Estimates for ideal, clean interfaces

ML-r2SCAN+rVV10 gives cadmium telluride (110) on top of copper tantalum selenide (110) a work of separation per unit area of 0.53 J m-2. ML-r2SCAN+rVV10 predicts that Ti2AlC(0001) on top of bismuth telluride (0001) (remark: this method failed a lab check: work of separation) has a work of separation per unit area of 2.63 J m-2. ML-r2SCAN+rVV10 predicts that LaGa2(10-12) on top of Y3Ge5(001) has a work of separation per unit area of 1.88 J m-2. ML-r2SCAN+rVV10 predicts that Zr3Te(101) on top of Fe3Al2Si4(001) has a work of separation per unit area of 3.49 J m-2.